These calculated values have been blurred a little, so none is exact

crystal; symmetry; system; theory; remark; result
monoclinic ordered Hf₀.₅Zr₀.₅O₂; Pc, #7; (F_O + Al_Zr) complex, atomically ordered alloy; approximate HSE06 hybrid DFT; -; double acceptor level (-/2-) below Ec 0.32 eV
monoclinic ZrO2; P21/c; N on O's site next to Ta on Zr's site; approximate HSE06 hybrid DFT; -; transition level (3+/0) below Ec 3.83 eV
c-silicon; -; (Sn_Si + Pt_Si) complex; approximate HSE06 hybrid DFT; -; acceptor level (0/-) below Ec 0.02 eV
cubic boron nitride; -; (V_B + Be_B) complex; approximate HSE06 hybrid DFT; Be_B–v_B can rearrange into a lower defect; double acceptor level (-/2-) below Ec 2.55 eV
polar orthorhombic hafnium oxide; Pca2₁, #29; (Ta_Hf + Al_Hf) complex; approximate HSE06 hybrid DFT; -; double acceptor level (-/2-) below Ec 0.9 eV
zinc-blende gallium phosphide; -; (V_Ga + O_P) complex; approximate HSE06 hybrid DFT; -; double acceptor level (-/2-) below Ec 1.56 eV
wurtzite gallium nitride; P6₃mc, #186; (Li_Ga + Fe_Ga) complex; approximate HSE06 hybrid DFT; -; double acceptor level (-/2-) below Ec 1.64 eV
rhombohedral lanthanum aluminate; R3̄c, #167; (V_O + Ca_La) complex; approximate HSE06 hybrid DFT; -; acceptor level (0/-) below Ec 1.16 eV